Crystal & Symmetry & Functional & Universal anisotropy index \\
\hline
TmNaSe₂ & P2₁2₁2₁ & ML-r2SCAN & 0.20 \\
CaMgAu₂Ga₂ & P3̄m1 & ML-r2SCAN & 0.9 \\